Machine-learning estimates, not calculations

Task: estimate the estimated DFT-HSE06 result for the complex formed by a substitutional hafnium impurity at the aluminum site and a substitutional niobium impurity at the aluminum site in wurtzite aluminum nitride (remark: shallow levels aren't counted).
Answer: transition level above valence band (+2/+1) 3.08 eV

Task: estimate the surrogate DFT-HSE06 result for the complex formed by a substitutional fluorine impurity at the oxygen site and a substitutional sulfur impurity at the oxygen site in periclase (magnesium oxide) (remark: shallow levels aren't counted).
Answer: transition level above valence band (+3/+1) 0.24 eV

Task: estimate the ML-predicted DFT-HSE06 result for migration of the platinum interstitial in zircon-type ZrSiO₄ (space group I4₁/amd) (q = 0).
Answer: migration barrier 0.62 eV

Q: What does ML-estimated DFT-HSE06 give for P on Ga's site next to interstitial O in zinc-blende GaP (space group F-43m)?
A: The binding energy (positive if they attract) (Fermi level at the conduction band's bottom) is 0.59 eV.

Task: estimate the ML-estimated DFT-HSE06 result for Ba on Ce's site next to interstitial C in ceria (CeO2) (space group Fm-3m).
Answer: binding energy (positive if they attract) (Fermi level at mid-gap) 1.81 eV

Task: estimate the ML-estimated DFT-HSE06 result for the complex formed by a substitutional antimony impurity at the boron site and a substitutional scandium impurity at the boron site in cubic boron arsenide (remark: shallow levels aren't counted).
Answer: transition level above valence band (+2/+1) 1.06 eV

Q: What does estimated DFT-r2SCAN give for migration of the vanadium interstitial in polar orthorhombic hafnium oxide (space group Pca2₁) (q = +1)?
A: The migration barrier is 2.36 eV.

Task: estimate the ML-DFT-HSE06 result for the complex formed by a substitutional lithium impurity at the indium site and an interstitial potassium atom in IGZO (space group P2/m) (alloy in an ordered configuration).
Answer: binding energy (positive if they attract) (between neutral defects) 3.31 eV